{"compound": "Se", "space_group": "P63/mmc", "system": "dilute Ga solute", "method": "ML-DFT-r2SCAN", "enthalpy of solution from the pure element [eV]": -0.73}
{"compound": "bcc Cr", "system": "Pd as a dilute alloying solute", "method": "ML-DFT-r2SCAN", "enthalpy of solution from the pure element [eV]": 0.51}
{"compound": "CdSe/MgSe0.75Te0.25 heterostructure on a (001) Zn0.25Cd0.75Se substrate", "method": "ML-HSE06+SOC", "remark": "this method failed a lab check", "barrier height for electrons going from CdSe to MgSe0.75Te0.25 [eV]": 1.31}
{"compound": "orthorhombic Na2SeO4", "space_group": "No. 60", "method": "ML-DD-r²SCANH with spin-orbit coupling", "predicted band-gap energy [eV]": 8.36}
{"compound": "NaLi2PaS4", "space_group": "P2/m", "method": "ML-vdW-DF-cx", "E_form [eV/atom]": -1.50}
{"compound": "monoclinic Mg3ZrSiS6(20-1)", "space_group": "No. 4", "system": "from the bulk band edges", "method": "ML-r²SCAN+rVV10", "IP [eV]": 4.57}
{"compound": "P impurity in HCP Co at T = 750 K", "method": "ML-DFT-r2SCAN", "free energy of solute segregation to grain boundaries [eV]": -0.77}
{"compound": "Y4Ga3Ir3Rh6Pb2", "space_group": "R3m", "method": "ML-DFT-r2SCAN", "ħω_p [eV]": 2.46}